# Neural-network predictions for possibly hypothetical materials

[an ML model of a learned potential] amorphous Al46Si31Sr23 oxynitride with 9% N: specific mass = 3.15 g/cm3
[ML-r²SCAN+rVV10] amorphous Te0.47P0.31As0.22 (remark: a learned potential made the glass): per-atom formation energy = 0.16 eV atom⁻¹
[ML-r²SCAN with HSE06 band edges] AlN(000-1) with an Er2Pt overlayer (remark: this method failed a lab check; 4f levels left out): Schottky barrier to the conduction band = 2.03 eV
[ML-RPBE] (001)-oriented Zr3Rh4PdAgIn3 surface in #119: *OH adsorption energy ΔE from RPBE = -0.06 eV
[ML-r²SCAN+rVV10] amorphous As0.5Ga0.27Ba0.23 (remark: a learned potential made the glass): per-atom formation energy = -0.68 eV atom⁻¹
[ML-DFT-r2SCAN] (100)-oriented PdAuS12Br4 surface in #10: surface energy = 0.08 J m-2
[ML-r²SCAN+rVV10] ScPtO in P4/nmm: E_f = -2.43 eV atom⁻¹
[ML-DFT-r2SCAN] (10-1)-oriented K3Cd2NbO6 surface in #12: valence band maximum below the vacuum level = 4.07 eV
[ML-DFT-r2SCAN] fcc silver, Au as a dilute alloying solute: dissolution energy from the elemental solute = -0.10 eV
[ML-DFT-r2SCAN] Lu3NbO7 in #2: mh* = 2.82 m₀
[ML-DFT-r2SCAN] KNa3TcO5 in C2/m: E_f = -1.75 eV atom⁻¹
[ML-r²SCAN+rVV10, averaged at 300 K] C16H24O6 in #2: mean hole effective mass mh* = 8.6 m₀
[ML-r²SCAN+rVV10] LaCuHgTe3 in P21/c: shear modulus G = 17.2 GPa
[ML-DFT-r2SCAN] CdSe(0001) with a CoAl overlayer: interface energy = 0.96 J m-2
[ML-r²SCAN+D4] dimolybdenum carbide in #166: predicted band gap = 0.00 eV
[ML-DFT-r2SCAN] (012)-oriented tin selenide surface in #62: valence band maximum below the vacuum level = 4.86 eV
[ML-DFT-r2SCAN] amorphous Co52Ca28Fe16W4 (remark: a learned potential made the glass; the modulus is about 15% above a fully relaxed glass's): elastic modulus = 60 GPa
[ML-DFT-r2SCAN] Y12Ni5Zn in Immm: predicted band gap = 0.00 eV
[ML-DFT-r2SCAN] (110)-oriented Ba2Ag4Zn3Sn surface in #115: work function = 3.26 eV
[an ML model of a dielectric-dependent hybrid + spin-orbit coupling] AgNbO3/LaAlxLu1−xO3 (x = 0.5) interface, (001) orientation, at the in-plane lattice constant of CaSnO3 (remark: this method failed a lab check): conduction band step from the first layer to the second layer = 3.70 eV
[ML-DFT-HSE06] NpBrCl2 in R3m: predicted band gap = 3.53 eV
[ML-DFT-r2SCAN] Cs2CuNbS4 in #44: conduction-band effective mass = 2.57 m₀
[ML-r²SCAN with HSE06's shift] amorphous Si0.48Al0.3Zr0.22 (remark: a learned potential made the glass; this method failed a lab check): predicted Tauc gap = 2.33 eV
[ML-DFT-HSE06] BiInSeS2 in #62, Fe substitutional on In (remark: further charges may be stable): acceptor level (0/1−) above Ev = 0.91 eV